A fitted model's guesses for known or invented materials (not calculations)

formula  space group  system  method  remark  result
Mg3HgTe4 (magnesium mercury telluride)  P-43m, no. 215  F_Te  ML-hybrid DFT (HSE06)  further charges may be stable  charge-state transition level (+/0) referenced to the VBM 1.49 eV
a-ZrO2 with a Pd3Al metal gate, with 4.5 interfacial O atoms per nm²  -  -  ML-DFT (r2SCAN)  a learned potential made the glass; this method failed a lab check  eWF 5.09 eV
Cd3GeO5  P-43m, no. 215  -  ML-DFT (r2SCAN)  -  r2SCAN high-frequency relative permittivity 4.45
ZnO/In0.375Al0.625N on GaN(0001)  -  -  ML-HSE06 + spin-orbit coupling  this method failed a lab check  valence band lineup (first layer measured from the second layer) 0.06 eV
a-Si0.44Ti0.44La0.12O1.94  -  -  ML-hybrid DFT (HSE06)  a learned potential made the glass  predicted gap with tail states 4.50 eV
TiTe2 (titanium(IV) telluride)  R-3m, no. 166  (0001) surface  ML-r²SCAN+D4  -  workfunction 5.01 eV
film of Lu (0001) on HfSi2 (010)  -  -  ML-r²SCAN+rVV10  this method failed a lab check  work of separation (WoS) 4.32 J/m^2
O impurity in Ni at T = 800 K  -  -  ML-DFT (r2SCAN)  -  free energy change per solute atom on segregation from the bulk to grain boundaries -1.28 eV